Estimates for ideal, clean interfaces

estimated r2SCAN+rVV10 predicts that P42/mnm MoO2(101) on R-3c InF3(11-20) (remark: this method failed a lab check: work of separation) has an interfacial work of separation of 1.78 J/m².
estimated r2SCAN+rVV10 predicts that P4/nmm ZrSiSe(001) on P63/mmc Ru(0001) has an interfacial work of separation of 1.84 J/m².
estimated r2SCAN+rVV10 predicts that a L12 HfIr3(111)/tetragonal lanthanum oxychloride (001) junction (remark: this method failed a lab check: work of separation) has an interfacial work of separation of 0.78 J/m².
estimated r2SCAN+rVV10 predicts that an AuCu3-type TmIn3(100)/orthorhombic barium chloride (100) junction (remark: this method failed a lab check: work of separation) has an interfacial work of separation of 0.8 J/m².